Formula; Space group; Theory; Predicted volume deformation potential of the minimum direct band gap [eV]
RbMoO5VCl; P4/nmm; ML-r²SCAN+U; 0.71
BaLiSb; P6_3/mmc; ML-r²SCAN+rVV10; 1.05